Estimates, from a fitted model

Columns: ML-estimated Debye temperature [K]; ML-estimated compression modulus [GPa]
YRh2Mg2, 267 84
CeSi$_{2}$Zn, 362 92
La$_{6}$Zn$_{0.85}$Cd$_{0.15}$Sb$_{15}$, 218 54
Zr$_{0.18}$V$_{0.82}$C, 857 261
GaGeTb, 302 78
Pt$_{3}$Ta$_{4}$Te$_{16}$, 164 42.6
As$_{4}$MgSn$_{2}$Zn, 274 58
ErFeHf$_{2}$, 219 91
Ta$_{2}$V$_{1.7}$Si$_{2.3}$ (P6$_{3}$/mmc), 465 210
Bi$_{3}$LiRu, 141 50
Na0.8K0.2H, 441 20.2
FeS$_{8}$Ta$_{4}$ (P6$_{3}$/mmc), 297 83
AgScTe2, 184 46.8
NbGaS2, 298 64
Os$_{2}$Pd, 412 316
Ga2Hg3Se6, 171 39.5
BLa$_{2}$Ni$_{2}$, 230 75
Ce$_{2}$SiZn$_{3}$, 279 68
F$_{2}$, 157 4.01
Fe$_{2}$Si$_{2}$Sr (I4/mmm), 382 80
Ti2.8Co2Mg0.2, 431 150
Ce$_{2}$Pr$_{3}$Si$_{5}$, 293 73
AgAu$_{2}$Er, 195 110
Pr2CoSi3, 381 98
Fe$_{3}$Si$_{0.99}$Ge$_{0.01}$, 501 171
MgPd$_{2}$Si, 295 140
AlOZr$_{2}$, 432 148
Bi$_{2}$Ni$_{2}$Rh, 201 103
La$_{0.5}$Dy$_{0.5}$S$_{2}$, 307 78
Ba$_{0.8455}$Sr$_{0.0445}$P$_{12}$Ir$_{4}$, 393 162
AlLaW$_{6}$Zr$_{3}$, 285 163
Na$_{4}$Sn$_{0.2}$Ge$_{0.8}$S$_{4}$, 266 26.1